Estimates from a network trained on simulations for possibly hypothetical materials:

Calculations on orthorhombic Cs4Sc2O5 (Pnna, #52) with ML-DFT (r2SCAN) yield a high-frequency dielectric constant of 3.28.